Learned estimates of DFT results for known or invented materials (not simulated directly).

[ML-r²SCAN+rVV10 with HSE06 band edges] Zn(0001) on Sr-ended SrHfO3(101) (orthorhombic perovskite structure): electron barrier = 2.38 eV